Machine-learning estimates, not calculations

ML-estimated HSE06 hybrid DFT gives the complex formed by a Na-on-Hf substitution and a La-on-Hf substitution (Na$_\text{Hf}$–La$_\text{Hf}$) in monoclinic HfO$_2$ (space group P2$_1$/c, no. 14) a binding energy (positive if they attract) (La_Hf(0) + Na_Hf(0) → La_Hf–Na_Hf(0)) of 0.99 eV.